ML estimates for materials that may not exist (not simulated directly).

At the ML-DFT (r2SCAN) level, Fe3PtB2 (space group P-31m) shows a Drude plasma energy ħΩ_p of 3.98 eV.
At the ML-r2SCAN+rVV10 with HSE06 band edges level, the Ir(111)–1L-TiS₃ interface (remark: this method failed a lab check) shows an n-type Schottky barrier of 0.16 eV.
According to ML-r2SCAN+rVV10 with HSE06 band edges, a Li monovacancy (VLi) in KNaLiP₇ (space group Pbca) (optimal growth conditions for forming the defect) (remark: further charges may be stable) has a midgap formation energy of 0.40 eV.
According to ML-DFT (r2SCAN), Li₂ZnNi₂TiO₆ (space group C2/m) has a m_h* of 2.14 m_e.
At the ML-r2SCAN with HSE06 band edges level, a ZrBi contact to AlGaN₂(101̄0) (remark: this method failed a lab check) shows an n-type Schottky barrier of 1.32 eV.
At the ML-DFT (r2SCAN) level, V₃Ta₄N₅ (space group P6̄m2) shows a modulus of rigidity (G) of 209 GPa.
According to ML-DFT (r2SCAN), NaLa₂Mg₂AsS₄ (space group C2/m) has a modulus of rigidity (G) of 32.9 GPa.
At the ML-DD-RSH-CAM level, a substitutional As impurity at the Se site (AsSe) in NaSe₂ (space group C2/m) (remark: further charges may be stable) shows a (+1/0) defect level above the top of the valence band of 0.59 eV.
According to ML-r2SCAN, from the Fermi surface, HoSiAl (space group Pnma) has an average plasma frequency of 2.89 eV.
According to ML-r2SCAN on a learned potential's paths, migration of the Ra vacancy in Ra₃SrTi₄O₁₂ (space group I4mm) (ion charge: 2, path: the easiest) has an activation barrier for hopping of 4.28 eV.
According to ML-DFT (r2SCAN), a (101)-oriented surface of Ce₈Mg₇Ga₈SnPd₁₆ (space group Pmmm) has a work function Φ of 3.46 eV.
At the ML-r2SCAN+rVV10 level, amorphous Si57Ni25Mg18 oxide (remark: a learned potential made the glass) shows a volumetric mass density of 2.93 g/cm^3.